Estimated by a model fitted to DFT

GeO2 in P42/mnm, C(i), q = +2, rutile by estimated r2SCAN → long-range migration barrier 1.5 eV
bixbyite Sc2O3, Hf on interstitial sites [+4] by ML-HSE06 → migration barrier 2.26 eV
β-Si3N4, Ga_N–V_N pair [+3] by ML-HSE06 → migration barrier 3.93 eV
orthorhombic YF3, interstitial S atoms in charge state 0 by ML-r2SCAN → migration energy 0.55 eV
anatase TiO2, Ti-site Ta with an adjacent Ti vacancy [-3] by surrogate HSE06 → rate-limiting migration barrier 2.81 eV
ZrN in Fm-3m, substitutional Nb on the Zr sublattice diffusing with a Zr vacancy, rock-salt by ML-estimated r2SCAN → migration barrier 4.47 eV
In2O3 in Ia-3, W hopping via vacancies, bixbyite, on In's site, paired with a vacancy of In, charge 0 by estimated r2SCAN → migration energy 3.09 eV
GaSb in F-43m, barium migration by the vacancy mechanism, zinc-blende, on Ga's site, paired with a vacancy of Ga, charge +2 by estimated r2SCAN → migration energy 2.1 eV
3C-SiC, N in interstitial configuration in charge state -1 by ML-r2SCAN → migration barrier 2.32 eV
SrTiO3, Al_i(+3), tetragonal by ML-estimated HSE06 → diffusion barrier 0.93 eV
BeO, C_O–V_O complex with charge +2, wurtzite by surrogate r2SCAN → long-range migration barrier 2.81 eV
ZrSiO4 in I41/amd, Ga_O–V_O complex in charge state +1, zircon-type by ML-predicted r2SCAN → migration energy 3.02 eV
InGaAs2 in P-4m2, migration of interstitial W, ordered zinc-blende, charge 0 by surrogate r2SCAN → migration barrier 0.88 eV
LaAlO3, interstitial Au [+1], rhombohedral by estimated r2SCAN → energy barrier for diffusion (excluding formation) 1.16 eV
La2O3, Co_int^+3, hexagonal by estimated HSE06 → migration enthalpy 1.68 eV
LiTaO3, Re on interstitial sites in the +2 charge state, rhombohedral by ML-estimated HSE06 → hopping barrier for long-range diffusion 2.09 eV
BAs in F-43m, Re hopping via vacancies, zinc-blende, on B's site, paired with a vacancy of B, charge +1 by estimated r2SCAN → migration barrier 3.78 eV
Y3Al5O12 in Ia-3d, Se on interstitial sites in charge state 0, garnet by estimated r2SCAN → migration enthalpy 0.8 eV
Y2O3, Nb(Y) diffusing via V(Y) [-2], bixbyite by ML-predicted HSE06 → rate-limiting migration barrier 3.18 eV
rhombohedral YOF, diffusing Pd interstitials, q = 0 by surrogate HSE06 → diffusion barrier 1.27 eV
HfO2 in P21/c, I on O moving with a neighbouring V_O carrying total charge +1, monoclinic by ML-estimated r2SCAN → migration energy 3.15 eV
orthorhombic Si2N2O, Pd(i) in the +2 charge state by ML-predicted r2SCAN → migration energy 0.56 eV
GaP in F-43m, +2 state of mobile interstitial Pt, zinc-blende by ML-r2SCAN → migration energy 0.89 eV
GaN in P63mc, Sr migration by the vacancy mechanism, wurtzite, on Ga's site, paired with a vacancy of Ga, charge -4 by ML-estimated HSE06 → activation energy for migration 2.62 eV
Ga2O3 in C2/m, substitutional As on the O sublattice diffusing with a O vacancy, q = -1, β-phase by ML-r2SCAN → migration enthalpy 3.58 eV
InGaZnO4, interstitial Co atom in the +1 charge state, ordered crystalline by estimated r2SCAN → activation energy for migration 0.43 eV
Ti in P63/mmc, bromine migration by the vacancy mechanism, hcp, on Ti's site, paired with a vacancy of Ti by surrogate r2SCAN → migration barrier 0.92 eV
zinc-blende CdTe, interstitial Zr atoms, q = +4 by ML-predicted r2SCAN → migration enthalpy 1.5 eV
Ge in Fd-3m, C_i [-1], diamond-cubic by ML-predicted HSE06 → diffusion barrier 0.65 eV
HfSiO4, mobile interstitial Br in the +3 charge state, zircon-type by surrogate HSE06 → migration energy 1.32 eV
diamond, As_i^+1 by ML-estimated r2SCAN → diffusion barrier 4.46 eV
litharge-type SnO, diffusing Cu interstitials in charge state +2 by ML-r2SCAN → migration barrier 0.73 eV